Neural-network predictions (not first-principles results):

* rhombohedral SSn4Te3 [R-3m]: ML-r2SCAN+rVV10 interband ε2 at 0.75 eV 20.3
* tetragonal MnNi2Sc [P4mm]: ML-DFT (r2SCAN) maximum atomic magnetic moment μ_max 3.80 μB
* triclinic C8H6FKO3 [P1]: ML-DFT (r2SCAN) Poisson's ratio σ 0.319
* triclinic Ca2O8Se3 [P-1]: ML-DFT (r2SCAN) predicted volume deformation potential of the minimum direct band gap 1.11 eV